{"formula": "Hf4Zr4In3", "sg": "Immm", "xc": "ML-r2SCAN", "resistivity × MFP along the best axis [×10⁻¹⁶ Ω m²]": 15.3}
{"formula": "CsYAlAsI₉", "sg": "#146", "xc": "ML-r2SCAN+rVV10", "hole DOS effective mass [m0]": 8.7}
{"formula": "NiSO₃", "sg": "#62", "xc": "ML-r2SCAN", "lattice vibrational free energy at 1000 K [meV atom⁻¹]": -171}
{"formula": "YTi₄O₈", "sg": "#216", "xc": "ML-r2SCAN", "small-sphere absorption in water over the 400–700 nm range [μm²/μm³]": 5.63}
{"formula": "Hf₄Ir₇In₆", "sg": "#229", "xc": "ML-r2SCAN", "reflectance (λ = 550 nm) [%]": 50.0}
{"formula": "Nb₃CuAl₃Si₂", "sg": "#189", "xc": "ML-r2SCAN", "single-crystal elastic constant C13 [GPa]": 124}
{"formula": "Nb₅Pd₄As₄", "sg": "#87", "xc": "ML-r2SCAN", "magnetic moment per atom [μ_B/atom]": 0.000}
{"formula": "Sr₂Zn₃", "sg": "#63", "xc": "ML-r2SCAN", "interband ε2 at 1.25 eV": 20.4}
{"formula": "Li₂Sn(SH)₆", "sg": "#115", "xc": "ML-r2SCAN", "refraction index": 1.89}
{"formula": "CaZnP₂O₇", "sg": "#5", "xc": "ML-r2SCAN shifted to the HSE06 gap", "Abbe value": 78}
{"formula": "Gd₂Sn₂O₇(110) with a MgWO₄(010) overlayer", "xc": "ML-r2SCAN+rVV10", "interfacial dipole shift [eV]": 0.45}
{"formula": "Nb3Te", "sg": "Pm-3n", "xc": "ML-r2SCAN", "largest phonon band gap [cm⁻¹]": 2}
{"formula": "HgSrS₂", "sg": "#122", "xc": "ML-r2SCAN", "max. thickness-shear k² [%]": 21.3}
{"formula": "Ca9Y2MgAg6Sn12", "sg": "P-4m2", "xc": "ML-r2SCAN", "reflectance (λ = 550 nm) [%]": 50.1}
{"formula": "Li₂Na₂CeO₄", "sg": "#12", "xc": "ML-r2SCAN", "lattice vibrational free energy at 200 K [meV atom⁻¹]": 47.9}
{"formula": "AgAu₁₄Al", "sg": "#123", "xc": "ML-r2SCAN", "single-crystal elastic constant C12 [GPa]": 138}